Estimates, from a fitted model

# ML-estimated Debye temperature θ_D [K]; ML-estimated thermal conductivity [W/(m K)]; ML-estimated indentation hardness [HV]; ML-estimated bulk modulus [GPa]; ML-estimated formation enthalpy [eV/atom]
Ta0.62Nb0.38 = 255 49.0 110 190 -0.05
Fe1.51Rh0.49 = 372 41.5 300 160 -0.08
Pnma Fe0.92Mn0.08Sb2S4 = 240 1.41 140 36 -0.38
Rh0.61Ru0.39 = 507 100 230 280 0.00
F-43m Cu4AlGd = 320 25.0 480 110 -0.30
Im-3m TiTaCe = 173 10.7 240 72 -0.01
Zr2Ni0.39Fe0.61 = 238 6.9 555 100 -0.26
Bi2Mn3Se6 = 186 1.07 130 43 -0.57
CoS1.97Te0.03 = 447 8.1 800 90 -0.52
AsNiO = 396 20.5 900 140 -0.8
TiNb2S = 380 12.7 779 170 -0.78
Li0.88Nb3O0.76N3.24 = 463 16.9 1500 230 -1.4
Au2RuLu = 217 24.4 330 160 -0.46
Ga2Sr3Ge6O18 = 424 2.07 696 100 -2.4
Zn5Mn2Ga2Dy3 = 310 11.5 460 80 -0.42
OsO3 = 381 70 1100 190 -1.0
Na6Si10O23 = 669 3.85 800 100 -2.9
SrY2CoO5 = 429 2.25 800 140 -3.1
MgSr2Sb2 = 226 1.15 300 35 -1.0
Ba2Co3O7Sm = 356 2.12 720 110 -2.3
P213 Mn3SiTe = 307 2.59 450 69 -0.28
CaSiZn = 400 4.09 420 60 -0.46
In0.95Pb0.05 = 119 31.4 49 40 -0.03
Sn3GaRu2 = 304 6.0 537 120 -0.26
I4/mmm Sr2Be2As2CuO2 = 339 3.04 660 76 -1.7
Ba0.95Ca0.05AgP = 258 2.25 310 54 -0.8
Pt0.59Ru0.41 = 361 75 170 290 0.01
VTe5Pd = 160 12.7 180 34 -0.30
manganese monochloride = 231 2.65 150 26 -1.0
MnZn2Sr2P2O2 = 290 2.42 573 71 -1.6
CaB2N = 738 19.8 1300 110 -0.9
Ga3SmGe = 260 14.7 300 73 -0.51